# Machine-learning estimates for possibly hypothetical materials

Q: What does ML-r2SCAN give for cubic InIr2Zr (Fm-3m, No. 225)?
A: The formation energy is -0.64 eV/atom.